At the ML-r2SCAN+rVV10 level, amorphous 83SiO2–8.8Al2O3–8.2Y2O3 (mol%) (remark: a learned potential made the glass) shows a per-atom formation energy of -3.11 eV per atom.
At the ML-r2SCAN+rVV10 level, amorphous Hf0.51Al0.49O0.971N0.523 (remark: a learned potential made the glass) shows a per-atom formation energy of -2.75 eV per atom.